Surrogate-model predictions

When S on O's site next to interstitial Ni in monoclinic HfO2 [P21/c] is calculated with surrogate hybrid DFT (HSE06), the pairing energy for S_O⁴⁺ + Ni_i²⁺ -> (S_O-Ni_i)⁶⁺ (isolated defects minus complex) is -1.19 eV.